Surrogate-model predictions

Ta5B6(010) [Cmmm]/Ta2Te3(20-1) [C2/m] interface
functional: surrogate r2SCAN+rVV10
W_sep: 0.95 J m-2